Estimates, from a fitted model

We study Cd0.4Be0.6Te, whose ML-estimated band gap is 2.51 electronvolts.
We study NiErAs, whose ML-estimated room-temperature resistivity is 150 μΩ cm.
We study tetragonal HgPb2I4 (I-42m, #121), whose ML-estimated band gap is 1.69 electronvolts.
We study SiC1.017B0.012Ga0.003, whose ML-estimated workfunction is 5.0 electron volts.